- amorphous Si–Ti–Y–O (24 at.% Si, 7.1 at.% Ti, 2.7 at.% Y and 66.2 at.% O): ML-r2SCAN (remark: a learned potential made the glass) zero-frequency dielectric constant 6.41
- Fe4Ni5Al (space group #1): ML-r2SCAN free-carrier plasma frequency 5.01 eV
- Ho4In3(1 1 6) surface (space group #139): ML-r2SCAN γ_surf 1.10 J/m2
- RhRe2SiC(1 0 0) surface (space group #63): ML-r2SCAN electron work function 4.86 eV
- Bi3AsS6 (space group #11), As and S on each other's sites, charge: 0: ML-r²SCAN+rVV10 ΔE for site exchange of a nearby atom pair 1.26 eV
- Ba3Be2V2O10(1 0 1) surface (space group #55): ML-r²SCAN+rVV10 ionization potential (IP) 5.09 eV
- Si16C17 (space group #157): ML-r2SCAN static relative permittivity 9.6
- Hf(10-10) contact to TbN(100): ML-r²SCAN+rVV10 with HSE06 band edges (remark: this method failed a lab check; 4f levels left out) electron Schottky barrier -0.35 eV
- PdSn on BeTe(110): ML-r2SCAN interface energy 0.99 J/m2
- Ti2CTe2(0001) surface (space group #164): ML-r2SCAN electron work function 4.82 eV
- amorphous SiO2/HfO2 with an oxide layer of 75% Ga and 25% Eu: ML-r2SCAN (remark: a learned potential made the glass; this method failed a lab check; the HfO2 is largely crystalline) ΔV_th -0.046 V
- amorphous Si–Ta–Sr–O (19.2 at.% Si, 9.6 at.% Ta, 4.3 at.% Sr and 66.8 at.% O): ML-r²SCAN with HSE06's shift (remark: a learned potential made the glass; this method failed a lab check) predicted Tauc gap 5.25 eV